Ga3Al5Sb8 [P-4], H interstitial (H_i) by an ML model of the study of a defect (r2SCAN+rVV10, against HSE06's band edges) (remark: further charges may be stable) → mid-gap defect formation energy in the most favourable chemical-potential limit 1.7 eV
argyrodite-type Ag7TaS6 [Pc], Cl replacing S (Cl_S) by ML-r2SCAN with HSE06 band edges (remark: further charges may be stable) → transition level ε(1+/0) measured from the VBM 1.7 eV
CaCu5O6(211) slab [P4_2/mmc], from the bulk band edges by ML-r2SCAN+U → ionization potential 5.2 eV
boron monoarsenide [F-43m], H interstitial (H_i) by ML-r2SCAN with HSE06 band edges (remark: further charges may be stable) → transition level ε(1+/0) measured from the VBM 0.7 eV
Si3Ge with an In0.8Mg0.2O1.4 overlayer by ML-r2SCAN with hybrid band edges (remark: a learned potential made the glass; this method failed a lab check) → barrier height for electrons going from Si3Ge to In0.8Mg0.2O1.4 -1.1 eV
Ni(111) [Fm-3m] on a MgAs4(100) [P4_12_12] substrate by ML-r2SCAN+rVV10 with HSE06 band edges (remark: this method failed a lab check) → Ec − EF at the interface 0.9 eV
Ac5AlSi4(001) slab [P2_12_12_1] by ML-r2SCAN → WF 2.5 eV
Pa-3 RuS2(100) on Aea2 Si2CN4(100) by ML-r2SCAN+rVV10 with HSE06 band edges → barrier height for holes going from RuS2 to Si2CN4 0.8 eV
Fd-3m Lu2Sn2O7(110) on R-3m B(01-12) by ML-r2SCAN+rVV10 (remark: this method failed a lab check) → W_sep 2.4 J m⁻²
amorphous Si38Sb2Ga28As32 by an ML model of a learned potential → mass per unit volume 4.3 g/cm³
Sr6CaHf(BO3)6 [R-3], N replacing O (N_O) by ML-r2SCAN with HSE06 band edges (remark: further charges may be stable) → transition level ε(0/1−) measured from the VBM 2.4 eV
AuBa3 [Im-3m] by ML-r2SCAN → E_f -0.4 eV atom⁻¹
LiAgO2(010) slab [Pmmn] by ML-r2SCAN+U+rVV10 → ionization potential 6.5 eV
SV(NO3)2 [R-3] by ML-r2SCAN+U → effective mass of holes 6 m0
BaGa2S2Se2 [Cccm], (131) surface by ML-r2SCAN+rVV10 → surface energy γ 0.5 J m⁻²
Co0.6Ge0.19Zr0.17Si0.04 metallic glass by ML-r2SCAN (remark: a learned potential made the glass; the modulus is about 15% above a fully relaxed glass's) → Young's modulus 139 GPa
In12Cl7O4F21 [P-3] by ML-HSE06 → predicted bandgap 3.6 eV
Sn(100)–ML SnSe interface by ML-r2SCAN+rVV10 → rigid work of separation 0.6 J m⁻²
CaNi [C2/m], neutral missing Ni atom (v_Ni), Ni-rich by ML-r2SCAN → formation enthalpy 0.5 eV
Ba3Gd2Ga6Ge4Ru4C2 [I-4] by ML-r2SCAN → free-carrier plasma frequency 2.1 eV
Sr2TiPoO6 [P-1] by ML-r2SCAN → E_f -2.7 eV atom⁻¹
Sc6Mg2CO [Fm-3m] by ML-HSE06 → predicted bandgap 0.0 eV
InAlP (In content 31.25%)/Si0.71875Ge0.1875Sn0.09375 heterojunction, pseudomorphic on Al0.25Ga0.75P(001) by ML-HSE06 + spin-orbit coupling (remark: this method failed a lab check) → barrier height for holes going from In0.3125Al0.6875P to Si0.71875Ge0.1875Sn0.09375 -1.0 eV
Ta4NbRu [P4/mmm], (112) surface by ML-r2SCAN → r2SCAN-calculated oxygen adsorption energy ΔE_O -2.8 eV